Machine-learning estimates, not calculations

ML-r2SCAN+rVV10 run on P6_3mc copper(I) iodide (11-20) on top of I-42d copper gallium diselenide (101) finished: separation work = 0.4 J/m²
ML-r2SCAN+rVV10 run on P4/nmm Ta2Se(001) on P-3m1 HfSe2(0001) (remark: this method failed a lab check: work of separation) finished: separation work = 0.4 J/m²